Estimates, from a fitted model

# ML-estimated band-gap energy [electron volts]; ML-estimated polycrystalline bulk modulus [GPa]; ML-estimated Debye temperature Θ_D [kelvins]
Sc2Ba2Se3O2 | 2.5, 60, 246
C1.9Se0.1 (P63/mmc) | 2.3, 78, 681
CeRbCs2Cl6 | 3.6, 16.9, 155
Cd12Si17La8O58 | 4.8, 113, 416
Tc6NiPtO23 | 2.2, 29.7, 279
RbBe4As3 | 1.4, 51, 369
Al5H3Sb | 1.3, 47.2, 395
Ba3Cr2Ge3O12 | 2.9, 97, 392
Sb2Se2.21S0.79 | 1.2, 28.8, 182
Sr2TaTbO6 | 4.5, 144, 425
Zn0.4Hg0.6S (P3221) | 2.1, 37.3, 190
Mn2AsClO4 | 3.8, 72, 366
Sb0.5Bi0.5SeI | 1.4, 22.8, 132
Hg2ZnSO6 | 3.5, 62, 226
PbMnSr4O8 | 1.6, 120, 395
Ti4Ca2Sm2Al4O19 | 3.6, 172, 652
CrSi1.94Zr0.06 | 0.36, 171, 780
NiLa2BaS5 | 1.4, 60, 271
K2Ge(OH2)6 | 5.3, 20.1, 332
LuHMoO5 | 3.6, 77, 340
CdRuO3 | 0.36, 198, 413
K2Te0.85O0.15 | 2.1, 16.4, 167
Cd2SiGeAs4 | 1.1, 71, 260
La0.15Bi1.85S3 | 1.1, 41.4, 203
Sr1.96Ba0.04Ca2Sb2O | 1.4, 48.3, 269
Zn0.71Ni0.29Ga2O4 | 4.1, 197, 538
AgCl0.86Br0.14 | 2.9, 43.2, 154
CsTi2BiO6 | 3.2, 75, 339
BN0.99O0.01 | 6.1, 332, 1776
Cu7SiSe5I (F-43m) | 1.8, 68, 222
HoAgTe2 (P-421m) | 1.2, 45.7, 181
LaPSe3 | 2.0, 46.0, 211